Approximate values: calculated results with some random noise added.

Note on Cl migration by the interstitial mechanism in SnO2 (P42/mnm, rutile, charge +1): upper bound on the migration barrier (in all three dimensions) with approximate r2SCAN is 1.23 eV.
For a system consisting of interstitial In (In_{i}) diffusion in WSe2 (P6_3/mmc, bulk 2H, +1 charge state) (remark: r2SCAN's barrier changed by -0.24 eV from the smaller supercell to the larger, so it may not be converged in the cell's size), the approximate r2SCAN migration barrier (within the (0 0 1) plane) is about 1.6 eV.
Checked the approximate r²SCAN+rVV10 with HSE06 band edges electron barrier from the lower sheet into the upper for the 2D heterostructure phosphorene/PbFI and got 0.59 eV.
The approximate HSE06 result for the binding energy (positive if they attract) (between neutral defects) of Si on Ga's site next to interstitial H in InGaZnO4 (P2/m, an ordered alloy) is about -0.19 eV.
The predicted segregation energy from the bulk for the aluminum dopant at void site 1, surrounded by 2 Ti and 6 Si atoms, in an amorphous Ti0.50Si0.50 contact layer on silicon (wide sample 3), using approximate r²SCAN (VASP, unrelaxed), is 0.50 eV.
In the case of Al0.75Ga0.25As0.9375P0.0625/Al0.0625In0.9375P (substrate: In0.25Ga0.75As(110)), the hole barrier from the first layer into the second from approximate HSE06+SOC is 0.1 eV.
Q: What is the approximate HSE06 transition level below conduction band (+1/0) for W_{In}–Li_{Zn} in InGaZnO4 (P2/m, ordered mixed crystal)? A: about -0.45 eV.
Approximate PBE0 puts the transition level above valence band (+1/0) for H_{i}–Sr_{La} in rhombohedral LaAlO3 at 0.8 eV.
For the transition level above valence band (-2/-4) of Ca_{Zr}–Ca_{Zr} in baddeleyite (ZrO2) (remark: the host may rearrange around Ca_Zr–Ca_Zr(-2)), approximate HSE06 yields 2.10 eV.
